{"compound": "HfPt₃", "space_group": "Pm3̄m", "system": "(111) face", "method": "ML-RPBE", "RPBE adsorption energy of CO [eV]": -1.22}
{"compound": "MgInAl", "space_group": "F4̄3m", "method": "ML-HSE06", "estimated energy band gap [eV]": 0.00}
{"compound": "Sr(111) on La2O3(0001) (A-type sesquioxide structure)", "method": "ML-r2SCAN+rVV10 with HSE06 band edges", "n-SBH [eV]": 0.77}
{"compound": "Cs2KCdH5", "space_group": "I4/mcm", "method": "ML-r²SCAN", "formation enthalpy [eV atom⁻¹]": -0.24}
{"compound": "ordered In₀.₅Ga₄.₅Sn", "space_group": "P4/mmm", "method": "ML-r²SCAN", "plasma frequency ωp [eV]": 9.14}
{"compound": "Pnma PtSi(100) on Fm-3m BaO(100)", "method": "ML-r2SCAN+rVV10 with HSE06 band edges", "remark": "this method failed a lab check", "n-SBH [eV]": 0.42}
{"compound": "gadolinium orthovanadate", "space_group": "P2₁/m", "system": "(101) face, from the bulk band edges", "method": "ML-HSE06", "ionisation energy [eV]": 8.28}
{"compound": "amorphous Bi65Ge35 oxide", "method": "ML-r2SCAN+rVV10", "remark": "a learned potential made the glass", "density (d) [g cm⁻³]": 7.32}
{"compound": "amorphous Te₄Se", "method": "ML-r2SCAN with HSE06's shift", "remark": "a learned potential made the glass; this method failed a lab check", "estimated Tauc gap [eV]": 0.54}
{"compound": "ScTiRu₂", "space_group": "Fm3̄m", "system": "(111) face", "method": "ML-r²SCAN", "γ_surf [J/m^2]": 2.56}
{"compound": "HfTiO4", "space_group": "P-1", "system": "(110) surface, from the bulk band edges", "method": "ML-HSE06", "ionisation energy [eV]": 7.93}
{"compound": "two-layer CaCl₂O₄ slab", "method": "ML-r2SCAN+rVV10", "remark": "this method failed a lab check", "energy per unit area required to separate the layers [J/m^2]": 0.309}
{"compound": "Nb₂Te₂O₁₁", "space_group": "Pnma", "method": "ML-r²SCAN", "modulus of rigidity (G) [GPa]": 86}
{"compound": "NiAl (110)/single-layer SnSe₂ contact", "method": "ML-r2SCAN+rVV10 with HSE06 band edges", "remark": "this method failed a lab check", "n-SBH [eV]": 0.36}
{"compound": "ZrNi₅Hg₁₂Pt₃", "space_group": "P6/mmm", "method": "ML-r²SCAN", "plasma frequency ωp [eV]": 3.63}
{"compound": "amorphous Si-Al-Sc-O (cation ratio Si:Al:Sc = 82:12:6)", "method": "ML-r²SCAN", "remark": "a learned potential made the glass", "energy of formation [eV atom⁻¹]": -2.97}
{"compound": "AlAs (110) [F4̄3m] grown on Zr₃Ge (110) [P4₂/n], lattice match 2", "method": "ML-r2SCAN+rVV10", "remark": "this method failed a lab check", "work per unit area to separate the interface into two free surfaces [J/m^2]": 2.66}
{"compound": "Hf₂IrSbGe₂", "space_group": "I4̄2d", "method": "ML-HSE06", "estimated energy band gap [eV]": 0.88}
{"compound": "Ia-3 Sc2O3(100) on P-3m1 Hf2N2S(01-11)", "method": "ML-r2SCAN+rVV10", "remark": "this method failed a lab check", "work per unit area to separate the interface into two free surfaces [J/m^2]": 1.55}
{"compound": "NaLiSn2F3Cl3", "space_group": "R3", "method": "ML-r2SCAN+rVV10", "εs": 11.6}
{"compound": "Ac₂MgO₂Se₂", "space_group": "P4̄m2", "method": "ML-r²SCAN", "optical permittivity ε_opt": 5.00}
{"compound": "Pt7Cu on Si(111)", "method": "ML-r2SCAN with HSE06 band edges", "remark": "this method failed a lab check", "n-SBH [eV]": 0.66}
{"compound": "AlInN₂ (110) [Pmc2₁] [wurtzite (10-10)]/CaAl₄O₇ (100) [C2/c] heterojunction", "method": "ML-r2SCAN+rVV10 with HSE06 band edges", "valence-band offset (film minus the substrate) [eV]": 1.56}
{"compound": "crystalline Hf₃Pd/a-ZrO₂, interfacial oxygen 4.5 nm⁻²", "method": "ML-r²SCAN", "remark": "a learned potential made the glass", "unrelaxed work of separation [J/m^2]": 4.25}